Ni₂BeSiS₄ (space group No. 121) by ML-DFT-r2SCAN -> effective mass of holes 1.19 m0
Pd₃B₇O₁₃Cl (space group No. 219) by ML-r2SCAN+U -> effective mass of holes 8.6 m0
Tm₂S₃ (space group No. 206) by ML-DFT-r2SCAN -> effective mass of holes 1.49 m0
Bi₇AlGe₆O₂₄ (space group No. 146) by ML-DFT-r2SCAN -> effective mass of holes 6.0 m0
Na₆ScRhF₁₂ (space group No. 3) by ML-r2SCAN+rVV10 -> effective mass of holes 47 m0
Bi₂MoO₆ (space group No. 2) by ML-r2SCAN+U -> effective mass of holes 2.71 m0
HgZr2O4 (space group C2/m) by ML-r2SCAN+rVV10 -> effective mass of holes 0.82 m0
SrZn3Mo3P7O29 (space group Pnna) by ML-r2SCAN+U -> effective mass of holes 12.5 m0
CuTeO₃·3H₂O (space group No. 19) by ML-r2SCAN+U+rVV10 -> effective mass of holes 12.4 m0
Ba₆La₂Fe₄O₁₅ (space group No. 9) by ML-r2SCAN+U -> effective mass of holes 17.5 m0
Ca₈SrB₆N₁₂ (space group No. 221) by ML-DFT-r2SCAN -> effective mass of holes 1.08 m0
LiSrPrTeO6 (space group Cm) by ML-DFT-r2SCAN -> effective mass of holes 3.4 m0
Ti₃Cr₃CuAu₂O₁₂ (space group No. 4) by ML-r2SCAN+U -> effective mass of holes 5.9 m0
CdAs₂S₆ (space group No. 146) by ML-r2SCAN+rVV10 -> effective mass of holes 1.43 m0
Na3TcN3 (space group P21/c) by ML-r2SCAN, averaged at 300 K, over all directions -> average effective mass of holes 7.1 m0
TlAl₂NbO₆ (space group No. 12) by ML-DFT-r2SCAN -> effective mass of holes 2.38 m0